Estimates for ideal, clean interfaces

Formula  Theory  Remark  W_sep [J/m^2]
Pnnm PtGe2(010) on Cmm2 V2MoO8(010)  ML-r²SCAN+rVV10  this method failed a lab check: work of separation  1.24
Sc (0001) deposited on CoSi (110)  ML-r²SCAN+rVV10  this method has passed no lab check, and failed one on pairs that react  3.63
P42/nmc HfO2(100) on Fm-3m RbI(100)  ML-r²SCAN+rVV10  -  0.67
orthorhombic Sb2Se3 (100)/cubic PbTiO3 (100)  ML-r²SCAN+rVV10  -  0.42
cubic LaRu2 (111)/hexagonal Sm (0001)  ML-r²SCAN+rVV10  -  2.47
tetragonal HfH2 (101)/orthorhombic BaI2 (100)  ML-r²SCAN+rVV10  this method failed a lab check: work of separation  0.35
hcp Er (0001)/inverse perovskite Ti3InN (100)  ML-r²SCAN+rVV10  -  2.96
cubic ScAs (100)/trigonal Sm2O2Se (01-11)  ML-r²SCAN+rVV10  this method failed a lab check: work of separation  1.05
cubic TmAu (110)/monoclinic V2O5 (001)  ML-r²SCAN+rVV10  this method failed a lab check: work of separation  2.88
P6/mmm HfB2(0001) on R-3m B6O(0001)  ML-r²SCAN+rVV10  this method failed a lab check: work of separation  5.23
face-centered cubic Rh (100)/NaCl-type TmN (100)  ML-r²SCAN+rVV10  this method failed a lab check: work of separation  2.77
hexagonal Zr (10-11)/monoclinic CuAl (10-1)  ML-r²SCAN+rVV10  -  3.33